TaCr2/AlN (000-1) stack
functional: ML-r2SCAN with HSE06 band edges
remark: this method failed a lab check
Schottky barrier to the conduction band: 1.97 eV

In5CoTe8 [P-42m, tetragonal], (1 0 3) facet, from the bulk band edges
functional: ML-HSE06
VBM depth below vacuum: 5.56 eV